AlAsS₄ (001) (P222) by ML-r²SCAN+rVV10 → ionization potential (IP) 6.45 eV
Cu2ZnIn2S5 (Cm), P on S's site by an ML model of the study of a defect (r²SCAN, against HSE06's band edges) (remark: further charges may be stable) → defect formation energy (DFE) with EF at the center of the band gap, under defect-favoring growth conditions 0.71 eV
SrCaPdO₃ (C2/m), Ca_Sr–Sr_Ca double antisite, charge: 0 by ML-r²SCAN → E_f (close antisite pair) 0.06 eV
Ta₂NiSi₄SbTe (Cmmm) by ML-r²SCAN → formation energy -0.33 eV per atom
amorphous Si64Mg33Ta3 oxynitride with 23% N by ML-HSE06 (remark: a learned potential made the glass) → predicted electronic gap counting tail states 4.42 eV
Ba₃Al₂Ga₄O₁₂ (Fd3̄m) by ML-r²SCAN → electronic dielectric constant 3.35
Co₂AlSi₂(011̄1) [P3̄m1] on top of CaO(100) [Fm3̄m] by ML-r²SCAN+rVV10 with HSE06 band edges (remark: this method failed a lab check) → electron barrier height 1.78 eV
melt-quenched amorphous Ga₀.₀₄Ge₀.₅₁Te₀.₄₅ by ML-r²SCAN+D3 (remark: a learned potential made the glass) → formation energy per atom (ΔEf) 0.03 eV per atom
Ta5Ga2C3 (R-3m) by ML-r²SCAN, quasi-harmonic to first order → mean linear thermal expansion coefficient at 300 K from r2SCAN 6.4 ×10⁻⁶ K⁻¹
Sr(OH)Br·2H2O (P4/nmm) by ML-r²SCAN and r²SCAN+rVV10 → εs 6.7
NaTaO₃(010) with a Zr(0001) overlayer by ML-r²SCAN+rVV10 with HSE06 band edges → electron barrier height 0.05 eV
melt-quenched amorphous Hf₀.₆₇Zr₀.₁₈Al₀.₁₅O₁.₉₂₅ by ML-r²SCAN+rVV10 (remark: a learned potential made the glass) → formation energy per atom (E_form) -3.65 eV per atom
CaAg₁₀In₂ (010) (Fmmm) by ML-LDA → surface energy per unit area 1.04 J/m2
Tc₃FeAl₈ (001) (P4/mmm) by ML-RPBE → O adsorption energy (RPBE) -1.34 eV
junction between InₓGa₁₋ₓP (x = 0.0625) and GaAs₁₋ₓPₓ (x = 0.375), pseudomorphic on GaP₀.₂₅Sb₀.₇₅(110) by ML-HSE06 + SOC (remark: this method failed a lab check) → valence band discontinuity ΔEv (positive if higher in In₀.₀₆₂₅Ga₀.₉₃₇₅P) -0.17 eV
AlSb(001)–TiRh₃ interface by ML-r²SCAN with HSE06 band edges (remark: this method failed a lab check) → electron barrier height 1.08 eV